Within ML-r2SCAN meta-GGA, Ca2Mg3Zn4 (space group C2/m, No. 12) is found to have an imaginary dielectric function ε2(633 nm) of 14.0. NaOTl (space group I4/mmm, No. 139) was studied in ML-r2SCAN+rVV10, where its F_vib(600 K) equals -157 meV per atom. Within ML-r2SCAN+rVV10, Mg3Yb11 (space group P6_322, No. 182) is found to have a mass density of 7.31 g/cm^3. Within ML-r2SCAN meta-GGA, In2Ir3SnY3 (space group Amm2, No. 38) is found to have a CIE 1976 lightness of 73.1. MgO5Zr2 (space group Cmcm, No. 63) (temp. 300 K) was studied in ML-r2SCAN meta-GGA, where its cutoff frequency for 90% of the phonon heat transport equals 213 1/cm. Within ML-r2SCAN meta-GGA, a neutral Ni vacancy in NiRhZn (space group P-3m1) (Ni-rich) is found to have an unrelaxed defect formation energy of 1.17 eV. K10Np3Tl5Cd2Cl30 (space group R3m) was studied in ML-r2SCAN+rVV10 shifted to the HSE06 gap, where its direct absorption coefficient at 589 nm equals 0.0 per μm. Within ML-r2SCAN+U, AlCr4LiO6 (space group P-3m1, No. 164) is found to have an energy offset of the next same-spin conduction band of 0.12 eV. Within ML-r2SCAN meta-GGA, digallium trisulfide (space group Pnma, No. 62) (temp. 300 K) is found to have a cutoff frequency for 90% of the phonon heat transport of 102 1/cm. Ba2In10Ni (space group I4/mmm, No. 139) was studied in ML-r2SCAN meta-GGA, where its bulk modulus (K) equals 47 GPa. Within ML-r2SCAN meta-GGA, AlHo3Mg4 (space group Immm, No. 71) is found to have a second-order elastic constant C13 of 28 GPa. KSr2OsO6 (space group Fm-3m) was studied in ML-r2SCAN meta-GGA, where its magnitude of the spin polarisation P at the Fermi energy equals 98.2 %. Within ML-r2SCAN meta-GGA, Pt2S3Sr (space group P4_12_12, No. 92) is found to have a maximum energy harvesting figure of merit of 0.00 GPa. CsCuS (space group Cmcm, No. 63) was studied in ML-r2SCAN+rVV10 and r2SCAN, where its effective mass of the hole polaron equals 2.12 m_e. CrCuGa2Rh4 (space group P4/mmm, No. 123) was studied in ML-r2SCAN meta-GGA (remark: probably metallic, and in good metals electrons carry most of the heat), where its lower limit of lattice thermal conductivity equals 1.13 W/m·K. Within ML-r2SCAN+rVV10, LaMn4Te5 (space group Immm) is found to have an average elastic wave velocity vm of 2.27 km s⁻¹. Y9Sc3Mn3NbO27 (space group P21/c) was studied in ML-r2SCAN+U, where its maximum magnetic moment on an individual atom equals 2.61 Bohr magnetons. Within ML-r2SCAN meta-GGA, CaCo2Si3 (space group Cmcm, No. 63) is found to have an interband ε2 at 1.5 eV of 20.2. Mo2O4Sr (space group P31c, No. 159) was studied in ML-r2SCAN+U, where its constant-volume specific heat capacity at 298 K equals 0.400 J/g·K. Within ML-r2SCAN meta-GGA, In5LaNi (space group P4/mmm, No. 123) is found to have a F_vib(298 K) of -57 meV per atom. AgBiMnPd (space group P4mm, No. 99) was studied in ML-r2SCAN meta-GGA, where its DOS at the Fermi level (SOC included) equals 0.352 per eV per atom. The (102) face of AgLa3S7Sn (space group Pmmn, No. 59) was studied in ML-r2SCAN meta-GGA, where its occupied surface-state energy relative to the VBM equals 0.316 eV. Within ML-r2SCAN+rVV10, I4_1/amd HfSiO4(100) covered by P4_2/mnm MnF2(100) is found to have an interface dipole (ID) of -0.01 eV. Within ML-HSE06 hybrid DFT, Al3BS3Br6O12 (space group Cc) is found to have a normal-incidence reflectivity from ε∞ of 0.0601. Within ML-r2SCAN meta-GGA, Cr5HgSe8 (space group C2/m, No. 12) is found to have a spin polarization at the Fermi level of 99 %. Within ML-r2SCAN and r2SCAN+rVV10, ZnAl2Te4 (space group I-4) is found to have a clamped-ion polarisability of 35.3 Å³ per formula unit. Within ML-r2SCAN meta-GGA, CaCo4Ga2Y2 (space group C2/m, No. 12) is found to have a Debye temperature of 311 K. Within ML-r2SCAN+rVV10 with HSE06 band edges, F-43m ZnS(100) on P-4m2 AlInP2(112) [zincblende (110)] is found to have a conduction band offset Ec(ZnS) − Ec(AlInP2) of 0.25 eV. Within ML-r2SCAN meta-GGA, PS5Tl6 (space group C2/m, No. 12) is found to have an interband ε2 at 1.25 eV of 3.93. Within ML-r2SCAN meta-GGA, CoCu2HfMg3Nb2 (space group Amm2, No. 38) is found to have a Young's modulus (Y) of 123 GPa. Ba4CrO8Sn (space group C2/m, No. 12) was studied in ML-r2SCAN+U, where its slope of ln(magnetic moment) vs. ln(volume) equals 0.33. HgTl4P5 (space group I-4) was studied in ML-r2SCAN+rVV10, where its Young's modulus (Y) equals 39.1 GPa.